Task: estimate the ML-r²SCAN result for Fr6SbAs2H3 (Imm2).
Answer: formation enthalpy -0.42 eV/atom

Task: estimate the ML-r²SCAN+rVV10 with HSE06 band edges result for MoS$_2$ monolayer in contact with NbC(100) (remark: this method failed a lab check).
Answer: E$_c$ − E$_F$ at the interface 0.19 eV

Q: What does ML-r²SCAN give for Y2Ga5Ag5 (C2/m)?
A: The ρ(300 K) is 24.7 micro-ohm cm.

Q: What does ML-r²SCAN give for glassy silicon scandium tantalum oxynitride (Sc/(Si+Sc+Ta) = 0.19, Ta/(Si+Sc+Ta) = 0.08, N/(N+O) = 0.18) (remark: a learned potential made the glass)?
A: The formation energy per atom is -2.65 eV/atom.

Q: What does ML-r²SCAN+rVV10 with HSE06 band edges give for the interface between Pt$_3$Sn(111) and baddeleyite-structured ZrO$_2$(111)?
A: The E$_c$ − E$_F$ at the interface is 1.85 eV.

Q: What does ML-r²SCAN+rVV10 with HSE06 band edges give for Pnma Sb2S3(100) on Pnma Sr2Sn(001)?
A: The valence band offset of Sb$_2$S$_3$ with respect to Sr$_2$Sn is -1.46 eV.

Q: What does ML-r²SCAN give for Ba$_2$PtSn (Pm$\bar{3}$m)?
A: The unscreened plasma frequency is 2.80 eV.

Q: What does ML-r²SCAN, quasi-harmonic to first order give for AgF$_5$Li$_4$ (R$\bar{3}$m)?
A: The average linear CTE at room temperature (r2SCAN) is 35.5 10⁻⁶/K.

Q: What does ML-r²SCAN+rVV10 give for CaO$_3$Sr$_2$ (Fddd)?
A: The effective mass of holes is 1.63 m_e.

Q: What does ML-r²SCAN with HSE06's shift give for glassy Zr$_{0.63}$Al$_{0.22}$Hf$_{0.15}$O$_{1.89}$ (remark: a learned potential made the glass; this method failed a lab check)?
A: The predicted Tauc bandgap E$_g$ is 5.23 eV.

Task: estimate the ML-r²SCAN+U and HSE06 result for AgCoO$_7$P$_2$ (P1).
Answer: high-frequency dielectric constant 3.99

Task: estimate the ML-r²SCAN+rVV10 result for cubic K$_2$Se(110)/cubic CdF$_2$(110) (remark: this method failed a lab check).
Answer: W$_{sep}$ 1.02 J m⁻²

Q: What does ML-RPBE give for the (1 3 1) surface plane of AsIr$_2$Sc (Cmcm)?
A: The DFT (RPBE) adsorption energy for N* is -0.43 eV.

Q: What does ML-r²SCAN+rVV10 give for glassy silicon magnesium oxynitride (Mg/(Si+Mg) = 0.27, N/(N+O) = 0.14) (remark: a learned potential made the glass)?
A: The formation energy per atom is -2.67 eV/atom.

Task: estimate the ML-HSE06 result for GaLu$_3$NiS$_7$ (P6$_3$).
Answer: predicted band gap 2.75 eV

Task: estimate the ML-r²SCAN result for Al solute in Ir at 500 K.
Answer: GB segregation free energy -0.26 eV